Surrogate-model predictions

Formula, System, Theory, Result
4H-CSi, pair made of a Li interstitial defect and a N interstitial defect, ML-HSE, binding energy Eb (energy released on pairing) for EF at midgap 1.46 eV
m-HfO2, pair made of K incorporated on the Hf sublattice and a Li interstitial defect, ML-HSE, binding energy Eb (energy released on pairing) for K_Hf[+1] + Li_i[+1] ⇌ (K_Hf-Li_i)[+2] 0.14 eV